Properties predicted by machine learning for materials that may not exist (not calculations)

Calculations on cubic CsBaBiTeO<sub>6</sub> [F-43m, no. 216] with ML-DFT (r2SCAN) yield a conduction-band effective mass of 0.3 mₑ.